Surrogate-model predictions

According to ML-predicted r²SCAN+rVV10, hexagonal Pt₂Ge (101̄1) on top of tetragonal CuAu (101) has a separation work of 2.53 J m⁻².

At the ML-predicted r²SCAN+rVV10 level, hexagonal Pt₂Si₃ (0001) on top of cubic GaAs (110) (remark: this method failed a lab check: work of separation) shows a separation work of 1.18 J m⁻².

According to ML-predicted r²SCAN+rVV10, rhombohedral Pt₃Te₄ (0001) on top of tetragonal Nb₅Se₄ (100) has a separation work of 0.29 J m⁻².

At the ML-predicted r²SCAN+rVV10 level, ferroelectric orthorhombic HfO₂ (110) on top of tetragonal Ba₂HfS₄ (001) shows a separation work of 1.43 J m⁻².

According to ML-predicted r²SCAN+rVV10, orthorhombic AuSn₄ (001) on top of tetragonal NbP (001) has a separation work of 2.59 J m⁻².

At the ML-predicted r²SCAN+rVV10 level, Fm-3m Ca(111) on Fm-3m CaS(100) (remark: this method failed a lab check: work of separation) shows a separation work of 0.55 J m⁻².

According to ML-predicted r²SCAN+rVV10, Pm-3m Na3OCl(110) on Pnma GeSe(001) has a separation work of 0.75 J m⁻².

According to ML-predicted r²SCAN+rVV10, cubic K₂Se (111) on top of trirutile ZnSb₂O₆ (101) has a separation work of 0.89 J m⁻².

At the ML-predicted r²SCAN+rVV10 level, Sn (100) bonded to rutile-type SnO₂ (100) (remark: this method failed a lab check: a work of adhesion's change between two substrates) shows an ideal work of separation (W_sep) of 0.86 J m⁻².

At the ML-predicted r²SCAN+rVV10 level, cubic ScS (100) on top of anti-ThCr2Si2-type Gd₂BiO₂ (101) shows a separation work of 1.11 J m⁻².

According to ML-predicted r²SCAN+rVV10, FeB-type TiB (001) on top of Mn5Si3-type Ti₅Si₃ (101̄0) has a separation work of 4.72 J m⁻².

According to ML-predicted r²SCAN+rVV10, P-421m AgYTe2(001) on I4/mmm Rb2CaH4(001) has a separation work of 0.26 J m⁻².

According to ML-predicted r²SCAN+rVV10, B2 YbIn (111) on top of hexagonal TaSi₂ (0001) has a separation work of 2.39 J m⁻².

At the ML-predicted r²SCAN+rVV10 level, cubic LaH₂ (111) on top of cubic NiAl (110) shows a separation work of 1.8 J m⁻².

At the ML-predicted r²SCAN+rVV10 level, tetragonal Pd₄S (100) on top of tetragonal Zr₃Te (110) shows a separation work of 5.23 J m⁻².

According to ML-predicted r²SCAN+rVV10, tetragonal Ta₂Se (001) on top of marcasite-type OsSb₂ (101) (remark: this method failed a lab check: work of separation) has a separation work of 0.79 J m⁻².